Surrogate-model predictions

Hf(0001) on Ti-ended CaTiO3(010) (orthorhombic perovskite structure) was studied in surrogate r2SCAN+rVV10 (remark: this method failed a lab check: a work of adhesion's change between two substrates), where its work of separation equals 2.83 J/m².
tetragonal NbP(001) covered by orthorhombic NiSi(011) was studied in surrogate r2SCAN+rVV10, where its work of separation equals 4.03 J/m².
tetragonal CuAl2(110) covered by rock-salt HgPo(110) was studied in surrogate r2SCAN+rVV10, where its work of separation equals 1.36 J/m².
trigonal Hf2N2S(01-11) covered by tetragonal KrF2(112) was studied in surrogate r2SCAN+rVV10, where its work of separation equals 1.38 J/m².
Within surrogate r2SCAN+rVV10, cubic PbSe(100) covered by rhombohedral InF3(10-11) is found to have a work of separation of 0.84 J/m².
ferroelectric orthorhombic HfO2(110) covered by hexagonal Ti(10-11) was studied in surrogate r2SCAN+rVV10 (remark: this method failed a lab check: work of separation), where its work of separation equals 3.11 J/m².
Within surrogate r2SCAN+rVV10, tetragonal Ca2ZnN2(110) covered by orthorhombic AlGaN2(110) [wurtzite (10-10)] is found to have a work of separation of 1.38 J/m².
hexagonal Pt2Ge(10-10) covered by hexagonal AuSn(10-11) was studied in surrogate r2SCAN+rVV10, where its work of separation equals 2.23 J/m².